In place of calculations or measurements, all entries below give a machine-learned model's estimate of what the named method would yield. Some random noise has been added.

With ML-estimated r2SCAN+rVV10, the film-substrate work of separation (including relaxation, with the impurity remaining on the surface where it is more stable) for Mg(0001)/rock salt-type LiF(110) with a sheet density of 3.8e14 Cl atoms per cm² between film and substrate (remark: this method failed a lab check: a work of adhesion's change between two substrates) is 0.3 J/m².
The short answer is that the ML-estimated r2SCAN+rVV10 relaxed separation work for an overlayer of In(101) on Ti5Si3(10-10) (Mn5Si3 structure) with Mn at an areal density of 2.6 nm^-2 at the buried interface (remark: this method has passed no lab check, and failed one on pairs that react) is about 2.12 J/m².
In this work, the relaxed adhesion energy (work per area to split the interface, minimized over which surface keeps the impurity) for Re(0001) on TaN-ended ε-TaN-type TaN(11-21) with 3.8e14 N atoms per square centimetre between them (remark: this method has passed no lab check, and failed one on pairs that react) at the ML-estimated r2SCAN+rVV10 level is about 3.6 J/m2.
For the relaxed adhesion energy (work per area to split the interface, minimized over which surface keeps the impurity) for the Cu(001)/Mo2C(111) (ζ-Fe2N structure) junction incorporating 10.2 Cl atoms per square nanometre (remark: not checked against measurements), the ML-estimated r2SCAN value is about 0.7 J/m2.
Modelling TiN(001) bonded to YF3(010) (β-YF3 structure) with O at a dose of 1.3e15 cm^-2 in between (remark: not checked against measurements) with ML-estimated r2SCAN, one finds that the relaxed work of separation (cost per unit area of detaching the film, with the impurity on the more favourable face) is 0.0 J/m².
